Crystal, Space group, Case, Method, Remark, Result
amorphous iron-phosphorus (94 at.% Fe and 6 at.% P), -, -, ML-r2SCAN meta-GGA, a learned potential made the glass, E_form 0.05 eV per atom
Be6CrPd4Ru, C2/m, (51-1) surface, ML-r2SCAN meta-GGA, -, vacuum work function 4.79 eV
RbDyS2 (10-14)/Sb2Se3 (100) stack, -, -, ML-r2SCAN+rVV10, this method failed a lab check, ideal work of separation 0.32 J/m^2
Er3MgCd2, "Cmmm, no. 65", -, ML-r2SCAN meta-GGA, -, electrical resistivity at 300 K 46.2 μΩ cm
Ca2Y2Te2Pt, "Imma, no. 74", -, ML-r2SCAN+rVV10, -, shear modulus G 28.0 GPa
RbTl5Ag4S10, "P-6m2, no. 187", -, ML-r2SCAN+rVV10, -, K0 51.6 GPa
Li2S (111)/CaS (100) stack, -, -, ML-r2SCAN+rVV10, this method failed a lab check, ideal work of separation 0.54 J/m^2
InGaAs (25% In)/In0.4375Al0.5625As0.5P0.5 heterojunction on a (001) GaAs substrate, -, -, ML-HSE06 + spin-orbit coupling, this method failed a lab check, band offset CBM(In0.4375Al0.5625As0.5P0.5) − CBM(In0.25Ga0.75As) 0.45 eV
Cs4WS5, "P21, no. 4", Cl interstitial defect (Cl_i), "an ML model of the study of a defect (r2SCAN+rVV10, against HSE06's band edges)", further charges may be stable, defect formation energy at mid-gap under the most favorable growth conditions 0.90 eV
Ba3Sn2As4, "P-3, no. 147", calculated at 300 K, ML-r2SCAN meta-GGA, -, phonon thermal conductivity of the isotopically pure crystal 1.49 W/(m·K)
LaTmS3, P21/m, "(001) surface, from the bulk band edges", ML-HSE06 hybrid DFT, 4f levels left out, ionization potential 5.46 eV
KCl·2H2O, "P21/c, no. 14", -, ML-HSE06 hybrid DFT, -, ε∞ 2.15